Machine-learning estimates for possibly hypothetical materials (not simulated directly)

Calculations on Er on CdTe(001) with ML-r²SCAN yield a specific interface energy γ_i of -1.71 J/m².

With ML-r2SCAN+rVV10, we obtain for a film of Zn(0001) on MgAl2O4(001) (remark: this method failed a lab check) a work of separation of 0.49 J/m².

Calculations on a cubic ScAl3(100)/monoclinic InGa3N4(010) [wurtzite (11-20)] stack with ML-r2SCAN+rVV10 (remark: this method failed a lab check) yield a work of separation of 2.54 J/m².

Calculations on a-In-Zn-Ge-O (cation ratio In:Zn:Ge = 50:41:9) with ML-r2SCAN+rVV10 (remark: a learned potential made the glass) yield a mass density of 6.23 g/cc.

With ML-r²SCAN, we obtain for a FePt/amorphous ZrO2 stack (remark: a learned potential made the glass; this method failed a lab check) an effective work function of 4.74 eV.

Calculations on the GaN(0001)/NbPd3 interface with ML-r2SCAN with HSE06 band edges (remark: this method failed a lab check) yield a Φ_Bn of 1.04 eV.

Calculations on a tetragonal ZrH2(101)/orthorhombic TiSi(001) stack with ML-r2SCAN+rVV10 (remark: this method failed a lab check) yield a work of separation of 2.32 J/m².

With ML-HSE06, we obtain for a Cd1 Ga2 Sb4 Si1(001) slab (space group I-42m) (from the bulk band edges) an ionisation energy of 4.64 eV.